ML estimates for possibly hypothetical materials (not calculations):

Hf2TiN4 (space group #55) | ML-r²SCAN | magnetization M: 0.000 μB/atom
Ba5Ra15SrCa3Sb12 (space group #164) | ML-r²SCAN | smallest intraband plasma frequency: 0.69 eV
Lu9Nb3Al10Ga2O38 (space group P-1) | ML-r2SCAN+rVV10 shifted to the HSE06 gap | absorption threshold for vertical transitions at α = 10 μm⁻¹: 3.43 eV
HfZn2GeWO9 (space group #2) | ML-HSE06 | magnetization M: 0.000 μB/atom